Surrogate-model predictions

- Ge (germanium), pair made of nitrogen in an interstitial position and a monovacancy ($\mathrm{N_{i}}$–$\mathrm{V_{Ge}}$): surrogate HSE06 binding energy E$_b$ (neutral defects, energy released on pairing) 2.3 eV
- monoclinic HfO2 (space group P21/c), Lu on Hf's site next to interstitial K: ML-HSE06 binding energy E$_b$ (Fermi energy at the conduction band edge, energy released on pairing) 0.05 eV
- Si (silicon), pair made of palladium at a substitutional site and boron at a substitutional site (PdSi–BSi): estimated HSE06 binding energy E$_b$ (Fermi energy at the valence band edge, energy released on pairing) 0.71 eV
- C (carbon) (space group #227), pair made of oxygen at a substitutional site and bromine at a substitutional site (OC–BrC): ML-predicted HSE06 binding energy E$_b$ (Fermi energy at mid-gap, energy released on pairing) 5.37 eV
- AlN (aluminum nitride), pair made of an indium-for-aluminum substitution and a hafnium-for-aluminum substitution (InAl–HfAl): estimated HSE06 binding energy E$_b$ ($\mathrm{Hf_{Al}}$[0] + $\mathrm{In_{Al}}$[0] -> ($\mathrm{Hf_{Al}}$-$\mathrm{In_{Al}}$)[0], energy released on pairing) 0.14 eV
- tetragonal strontium titanate, pair made of a scandium-for-titanium substitution and a magnesium-for-titanium substitution (ScTi–MgTi): surrogate HSE06 binding energy E$_b$ (Fermi level at the host's own trapped hole's level, energy released on pairing) 0.29 eV
- 2H-tungsten diselenide (space group #194), pair made of a nitrogen-for-selenium substitution and a carbon-for-tungsten substitution (NSe–CW): surrogate HSE06 binding energy E$_b$ (neutral defects, energy released on pairing) -0.21 eV
- cubic yttrium oxide, pair made of a zirconium-for-yttrium substitution and a cadmium-for-yttrium substitution (ZrY–CdY): ML-estimated HSE06 binding energy E$_b$ ($\mathrm{Cd_{Y}}$[1-] + $\mathrm{Zr_{Y}}$[1-] -> ($\mathrm{Cd_{Y}}$-$\mathrm{Zr_{Y}}$)[2-], energy released on pairing) 0.45 eV
- monoclinic zirconia, pair made of copper in an interstitial position and the zirconium vacancy ($\mathrm{Cu_{i}}$–$\mathrm{V_{Zr}}$): ML-HSE06 binding energy E$_b$ (neutral defects, energy released on pairing) 6.19 eV
- rutile titanium dioxide, pair made of an yttrium-for-titanium substitution and a bromine-for-oxygen substitution (YTi–BrO): ML-HSE06 binding energy E$_b$ ($\mathrm{Br_{O}}$[1+] + $\mathrm{Y_{Ti}}$[1-] -> ($\mathrm{Br_{O}}$-$\mathrm{Y_{Ti}}$)[0], energy released on pairing) 0.06 eV
- CaF$_2$ (calcium fluoride) (space group #225), pair made of a tantalum-for-calcium substitution and a nitrogen-for-fluorine substitution (TaCa–NF): surrogate HSE06 binding energy E$_b$ ($\mathrm{N_{F}}$[1-] + $\mathrm{Ta_{Ca}}$[3+] -> ($\mathrm{N_{F}}$-$\mathrm{Ta_{Ca}}$)[2+], energy released on pairing) 3.16 eV
- hafnon (hafnium silicate), pair made of a tantalum-for-silicon substitution and a boron-for-silicon substitution (TaSi–BSi): ML-estimated HSE06 binding energy E$_b$ ($\mathrm{B_{Si}}$[1-] + $\mathrm{Ta_{Si}}$[0] -> ($\mathrm{B_{Si}}$-$\mathrm{Ta_{Si}}$)[1-], energy released on pairing) 0.3 eV
- zinc-blende Si$_{0.5}$Ge$_{0.5}$, pair made of sodium in an interstitial position and a tin-for-silicon substitution ($\mathrm{Na_{i}}$–$\mathrm{Sn_{Si}}$), compositionally ordered alloy: estimated HSE06 binding energy E$_b$ (Fermi energy at the conduction band edge, energy released on pairing) 0.1 eV
- c-indium oxide, pair made of nitrogen in an interstitial position and a tellurium-for-oxygen substitution ($\mathrm{N_{i}}$–$\mathrm{Te_{O}}$): ML-estimated HSE06 binding energy E$_b$ ($\mathrm{Te_{O}}$[2+] + $\mathrm{N_{i}}$[1+] -> ($\mathrm{Te_{O}}$-$\mathrm{N_{i}}$)[3+], energy released on pairing) 0.21 eV
- theta-alumina (space group #12), pair made of a tantalum-for-aluminum substitution and a sulfur-for-oxygen substitution (TaAl–SO): estimated HSE06 binding energy E$_b$ ($\mathrm{S_{O}}$[0] + $\mathrm{Ta_{Al}}$[1-] -> ($\mathrm{S_{O}}$-$\mathrm{Ta_{Al}}$)[1-], energy released on pairing) 0.71 eV
- ordered Hf$_{0.5}$Zr$_{0.5}$O$_2$ (space group #7), pair made of nitrogen in an interstitial position and a titanium-for-hafnium substitution ($\mathrm{N_{i}}$–$\mathrm{Ti_{Hf}}$), compositionally ordered alloy: ML-HSE06 binding energy E$_b$ (neutral defects, energy released on pairing) 0.36 eV
- h-boron nitride (space group #194), pair made of a chlorine-for-nitrogen substitution and an aluminum-for-boron substitution (ClN–AlB): estimated HSE06 binding energy E$_b$ ($\mathrm{Al_{B}}$[0] + $\mathrm{Cl_{N}}$[2+] -> ($\mathrm{Al_{B}}$-$\mathrm{Cl_{N}}$)[2+], energy released on pairing) 0.77 eV
- α-SnO (space group P4/nmm), K on Sn's site next to Ti on Sn's site: ML-HSE06 binding energy E$_b$ (Fermi energy at the valence band edge, energy released on pairing) 0.17 eV
- β-Si3N4 (space group P63/m), Sr on Si's site next to interstitial O: ML-estimated HSE06 binding energy E$_b$ ($\mathrm{Sr_{Si}}$[0] + $\mathrm{O_{i}}$[0] -> ($\mathrm{Sr_{Si}}$-$\mathrm{O_{i}}$)[0], energy released on pairing) 1.76 eV
- low quartz (silica), pair made of sodium in an interstitial position and lithium in an interstitial position ($\mathrm{Na_{i}}$–$\mathrm{Li_{i}}$): estimated HSE06 binding energy E$_b$ ($\mathrm{Li_{i}}$[1-] + $\mathrm{Na_{i}}$[1+] -> ($\mathrm{Li_{i}}$-$\mathrm{Na_{i}}$)[0], energy released on pairing) 2.18 eV
- α-quartz germanium dioxide (space group #152), pair made of hydrogen in an interstitial position and a lanthanum-for-germanium substitution ($\mathrm{H_{i}}$–$\mathrm{La_{Ge}}$): ML-predicted HSE06 binding energy E$_b$ (neutral defects, energy released on pairing) 4.97 eV
- monoclinic gallium oxide, pair made of the gallium self-interstitial and the oxygen vacancy ($\mathrm{Ga_{i}}$–$\mathrm{V_{O}}$): surrogate HSE06 binding energy E$_b$ ($\mathrm{V_{O}}$[0] + $\mathrm{Ga_{i}}$[1+] -> ($\mathrm{V_{O}}$-$\mathrm{Ga_{i}}$)[1+], energy released on pairing) 1.12 eV
- GaN (gallium nitride), pair made of lithium in an interstitial position and a phosphorus-for-gallium substitution ($\mathrm{Li_{i}}$–$\mathrm{P_{Ga}}$): estimated HSE06 binding energy E$_b$ (Fermi energy at mid-gap, energy released on pairing) -0.9 eV
- InGaZnO4 (space group P2/m), As on Zn's site next to Sc on Zn's site, an ordered alloy: ML-HSE06 binding energy E$_b$ ($\mathrm{As_{Zn}}$[2+] + $\mathrm{Sc_{Zn}}$[1+] -> ($\mathrm{As_{Zn}}$-$\mathrm{Sc_{Zn}}$)[3+], energy released on pairing) -0.5 eV
- hexagonal La2O3 (space group P-3m1), In on La's site next to interstitial O: ML-estimated HSE06 binding energy E$_b$ ($\mathrm{In_{La}}$[0] + $\mathrm{O_{i}}$[2+] -> ($\mathrm{In_{La}}$-$\mathrm{O_{i}}$)[2+], energy released on pairing) 0.33 eV
- 4H-silicon carbide, pair made of nitrogen in an interstitial position and a zinc-for-carbon substitution ($\mathrm{N_{i}}$–$\mathrm{Zn_{C}}$): ML-HSE06 binding energy E$_b$ ($\mathrm{Zn_{C}}$[2-] + $\mathrm{N_{i}}$[0] -> ($\mathrm{Zn_{C}}$-$\mathrm{N_{i}}$)[2-], energy released on pairing) 0.3 eV
- zinc-blende CdTe (space group F-43m), Ag on Cd's site next to Se on Te's site: ML-estimated HSE06 binding energy E$_b$ (Fermi energy at the valence band edge, energy released on pairing) 0.12 eV